Estimates, from a fitted model

# ML-estimated bandgap [eV]; ML-estimated melting point [kelvin]; ML-estimated Vickers hardness H_V [gigapascals]; ML-estimated formation enthalpy [eV/atom]; ML-estimated mean atomic volume [Å³]
Ba2SbInS0.02Te4.98 (space group #36) = 1.2 1100 1.52 -1.04 35.7
Cs2AgBi0.34Sb0.66Br6 = 2.1 810 0.76 -1.23 35.9
ZrGe0.96Sn0.04Te4 = 0.50 1200 2.02 -0.62 29.2
Si0.97Zn0.03 = 1.2 1400 9.1 -0.03 20.3
SrCu2GeTe4 = 0.79 1000 1.90 -0.56 28.2
KCu2Cl5 = 2.2 600 0.97 -1.14 23.8
Rb0.25Ag0.75YS2 = 2.4 1500 2.53 -1.70 23.1
BTePdO = 1.2 1100 4.64 -0.93 17.73
HIn(ClO3)4 = 6.2 430 1.42 -0.32 14.59
B0.96Cr0.04N = 4.1 1900 27.3 -1.27 8.91
Ba0.99La0.01SnO3 = 3.3 2100 9.5 -2.59 13.92
vanadium dioxide chloride = 1.8 670 2.91 -2.02 16.41
NaScSnS4 (space group #74) = 2.0 1200 2.23 -1.33 22.8
Sr2ZnO2Br2 = 3.6 1300 2.48 -2.52 20.1
NaCdC3S3N3 (space group #14) = 3.8 520 1.42 -0.06 19.69
Lu2(SeS4)3 = 2.1 710 1.42 -0.64 24.4
RbCu2O2 = 1.9 1300 2.76 -1.05 16.38
TlCd3As2Br3 = 1.9 820 1.22 -0.60 28.6
Er2CuO4 = 1.7 2000 8.2 -3.05 12.11
CuAs0.1P1.9 = 1.4 1000 6.5 -0.18 16.38
LuOF = 7.2 2400 6.7 -4.18 12.65
ScI2.7Cl0.3O9 = 4.6 820 3.04 -0.96 15.20
CsDyHgSe3 = 2.5 1300 1.24 -1.39 30.7
SrAl4S7 = 4.1 1500 3.59 -1.58 22.2
Mg2VN3 = 2.5 1700 9.0 -1.06 11.89
K3B3As4S16 = 2.7 730 1.57 -0.58 23.6
C2N2NiO2 = 3.4 870 4.41 -0.49 11.90
FeTeBr = 1.2 940 1.62 -0.44 25.9
NaTbS4 = 2.4 1200 2.54 -1.41 21.7
barium thioaluminate = 5.0 1600 2.39 -1.81 25.1
Ge7Cu4S16 = 1.7 930 2.69 -0.45 20.8
Ge0.9603Se0.0297Ti0.02Te = 0.66 830 1.12 -0.21 27.3